## TiZn₂/silicon(110) metal-semiconductor junction, with interfacial Sc
ML-r²SCAN with HSE06 band edges results
remark: this method failed a lab check
Ec − EF at the interface: 0.27 eV